Predictions of a model fitted to DFT for possibly hypothetical materials

LiSi$_{4}$InBi$_{3}$ (P$\bar{6}$m2) was studied in ML-r2SCAN, where its shear modulus G equals 17.4 GPa.
Within an ML model of the study of a defect (r2SCAN, against HSE06's band edges, with one trapped carrier's self-interaction removed), F replacing O (F$_{O}$) in TiZn$_{2}$O$_{4}$ (Imma) (remark: further charges may be stable) is found to have a ΔE$_{f}$ of the defect at midgap under optimal growth conditions for its formation of -0.96 eV.
Within ML-r2SCAN, amorphous Ba–In–Si–Te (37 at.% Ba, 13 at.% In, 34 at.% Si and 16 at.% Te) (remark: a learned potential made the glass) is found to have a static relative permittivity of 18.2.
Within ML-HSE06, Ni2HfO6 (R32) is found to have a predicted E$_{gap}$ of 2.25 eV.
A neutral O vacancy (V$_{O}$) in TiIn$_{2}$NiO$_{6}$ (Imma) (under oxygen-rich conditions) was studied in ML-r2SCAN+U, where its formation energy equals 4.19 eV.
amorphous Si92Mg4Ta4 oxynitride with 20% N was studied in ML-HSE06 (remark: a learned potential made the glass), where its predicted bandgap with tail states equals 4.20 eV.
Within ML-r2SCAN with HSE06's shift, amorphous Sn–As–Se (16 at.% Sn, 42 at.% As and 42 at.% Se) (remark: a learned potential made the glass; this method failed a lab check) is found to have a predicted band gap energy by the Tauc method of 0.92 eV.
amorphous LaSiScO$_{x}$ (La:Si:Sc = 50:29:21) was studied in ML-r2SCAN (remark: a learned potential made the glass), where its predicted bandgap with tail states equals 4.33 eV.
Within ML-r2SCAN, Bi$_{3}$Sr$_{4}$SbO$_{10}$ (Cm) is found to have an effective mass (holes) of 1.07 m_e.
Within ML-r2SCAN, Fe$_{2}$Ho$_{4}$Ba$_{2}$S$_{5}$O$_{5}$ (Ibam) is found to have a bulk modulus of 90 GPa.
Within ML-r2SCAN with HSE06 band edges, La on the O site (La$_{O}$) in WLaO$_{4}$Cl (P2$_{1}$/c) (defect formation energy minimized over growth conditions) (remark: further charges may be stable) is found to have a formation energy with the Fermi level at midgap of 3.27 eV.
Within ML-r2SCAN+rVV10, trigonal Mg$_{4}$Ta$_{2}$O$_{9}$ (0001) with a rhombohedral RbNdS$_{2}$ (0001) overlayer (remark: this method failed a lab check) is found to have an interfacial work of separation of 0.68 J/m^2.